Crystal  Space group  Method  Cohesive energy [eV/atom]
In4LaSSi2Y  P4/nmm  ML-r2SCAN  3.99
Ga2GeNi2Si  Pm  ML-r2SCAN  4.21